Surrogate-model predictions

P63/mmc Mg(0001) on I41md NbAs(101) | ML-predicted r2SCAN+rVV10 | work per unit area to separate the interface into two free surfaces 1.81 J/m^2
Cr(110) on Al-ended AlB2(0001) (aluminium diboride structure) | ML-predicted r2SCAN+rVV10 (remark: this method has passed no lab check, and failed one on pairs that react) | reversible work per unit area to separate the interface into two free surfaces 4.19 J/m^2
B2 NdHg(110)/trigonal PtSe2(0001) interface | ML-predicted r2SCAN+rVV10 | work per unit area to separate the interface into two free surfaces 1.52 J/m^2
cubic Ge(111)/orthorhombic Al2TiO5(010) interface | ML-predicted r2SCAN+rVV10 | work per unit area to separate the interface into two free surfaces 1.16 J/m^2
I4/mmm Y2BiO2(101) on C2/m Nb6C5(11-1) | ML-predicted r2SCAN+rVV10 | work per unit area to separate the interface into two free surfaces 1.95 J/m^2
orthorhombic SrHfO3(001)/tetragonal InGaP2(100) [zincblende (110)] interface | ML-predicted r2SCAN+rVV10 | work per unit area to separate the interface into two free surfaces 1.29 J/m^2
tetragonal CaMoO4(001)/polar orthorhombic ZrO2(100) interface | ML-predicted r2SCAN+rVV10 | work per unit area to separate the interface into two free surfaces 2.16 J/m^2
hexagonal Ti2AlC(0001)/ilmenite-type CaSnO3(10-14) interface | ML-predicted r2SCAN+rVV10 (remark: this method failed a lab check: work of separation) | work per unit area to separate the interface into two free surfaces 3.75 J/m^2
defect chalcopyrite ZnIn2Te4(100)/tetragonal Cu2HgSiTe4(001) interface | ML-predicted r2SCAN+rVV10 | work per unit area to separate the interface into two free surfaces 0.49 J/m^2
pyrite-type PdSb2(111)/hexagonal C(0001) interface | ML-predicted r2SCAN+rVV10 | work per unit area to separate the interface into two free surfaces 0.56 J/m^2
CaF2-type NiSi2(111)/L12 TmIn3(100) interface | ML-predicted r2SCAN+rVV10 | work per unit area to separate the interface into two free surfaces 2.09 J/m^2
D03 Fe3Si(111)/β-Co(111) interface | ML-predicted r2SCAN+rVV10 | work per unit area to separate the interface into two free surfaces 4.61 J/m^2
interface between Co(0001) and Si-terminated W5Si3(110) (W5Si3 type) | ML-predicted r2SCAN+rVV10 (remark: this method has passed no lab check, and failed one on pairs that react) | reversible work per unit area to separate the interface into two free surfaces 4.2 J/m^2
body-centered tetragonal Pa(110)/SiC(111)A [F-43m] interface | ML-predicted r2SCAN+rVV10 (remark: this method failed a lab check: work of separation) | work per unit area to separate the interface into two free surfaces 5.16 J/m^2
I4/mcm Hf2Ge(112) on Fm-3m Ir2P(100) | ML-predicted r2SCAN+rVV10 | work per unit area to separate the interface into two free surfaces 5.13 J/m^2
C2/m Sr2Ru3O10(100) on P-6c2 BaTiSi3O9(0001) | ML-predicted r2SCAN+rVV10 (remark: this method failed a lab check: work of separation) | work per unit area to separate the interface into two free surfaces 0.93 J/m^2
hexagonal Zr(0001)/orthorhombic Rb2P3(111) interface | ML-predicted r2SCAN+rVV10 (remark: this method failed a lab check: work of separation) | work per unit area to separate the interface into two free surfaces 2.11 J/m^2
TaN(11-20) [P-62m]/tetragonal ThOTe(001) interface | ML-predicted r2SCAN+rVV10 (remark: this method failed a lab check: work of separation) | work per unit area to separate the interface into two free surfaces 0.38 J/m^2
cubic GaAs(111)A/rhombohedral NaLuS2(0001) interface | ML-predicted r2SCAN+rVV10 | work per unit area to separate the interface into two free surfaces 0.59 J/m^2
P63/mmc Ta2AlC(0001) on R-3 SbI3(0001) | ML-predicted r2SCAN+rVV10 (remark: this method failed a lab check: work of separation) | work per unit area to separate the interface into two free surfaces 1.5 J/m^2
hexagonal BaAg5(11-21)/monoclinic Pt3Si(11-1) interface | ML-predicted r2SCAN+rVV10 | work per unit area to separate the interface into two free surfaces 2.41 J/m^2
NaCl-type HgPo(100)/tetragonal SrS2(112) interface | ML-predicted r2SCAN+rVV10 (remark: this method failed a lab check: work of separation) | work per unit area to separate the interface into two free surfaces 0.59 J/m^2
cubic InP(111)A/hexagonal Na3P(0001) interface | ML-predicted r2SCAN+rVV10 | work per unit area to separate the interface into two free surfaces 0.96 J/m^2
Pt3Sn(111) on TiO2(110) (rutile structure) | ML-predicted r2SCAN+rVV10 (remark: this method failed a lab check: a work of adhesion's change between two substrates) | reversible work per unit area to separate the interface into two free surfaces 0.88 J/m^2
trigonal Sb2Te(0001)/orthorhombic CdP2(100) interface | ML-predicted r2SCAN+rVV10 (remark: this method failed a lab check: work of separation) | work per unit area to separate the interface into two free surfaces 0.46 J/m^2
P21/m TaSe3(001) on Pbcn Rh2S3(010) | ML-predicted r2SCAN+rVV10 (remark: this method failed a lab check: work of separation) | work per unit area to separate the interface into two free surfaces 0.56 J/m^2
B2 TmTl(111)/B2 PrHg(111) interface | ML-predicted r2SCAN+rVV10 | work per unit area to separate the interface into two free surfaces 2.42 J/m^2
hcp Er(10-10)/tetragonal YSi2(001) interface | ML-predicted r2SCAN+rVV10 | work per unit area to separate the interface into two free surfaces 2.92 J/m^2
hexagonal Nb3Se4(11-20)/hexagonal CdSe(10-10) interface | ML-predicted r2SCAN+rVV10 (remark: this method failed a lab check: work of separation) | work per unit area to separate the interface into two free surfaces 0.55 J/m^2
β-BiF3(100)/tetragonal CuGaS2(110) interface | ML-predicted r2SCAN+rVV10 | work per unit area to separate the interface into two free surfaces 0.65 J/m^2
rhombohedral NaYS2(0001)/B2 TlCl(110) interface | ML-predicted r2SCAN+rVV10 | work per unit area to separate the interface into two free surfaces 0.56 J/m^2
interface between Ag(001) and ScB2(10−11) (aluminium diboride type) | ML-predicted r2SCAN+rVV10 (remark: this method has passed no lab check, and failed one on pairs that react) | reversible work per unit area to separate the interface into two free surfaces 2.18 J/m^2